Task: estimate the ML-r2SCAN result for amorphous Ta0.36Al0.3Sc0.28Y0.06O1.86 (remark: a learned potential made the glass).
Answer: formation energy -3.21 eV/atom

Task: estimate the ML-r²SCAN+D3 result for amorphous Ge0.15Si0.34Sb0.04S0.47 (remark: a learned potential made the glass).
Answer: formation energy -0.31 eV/atom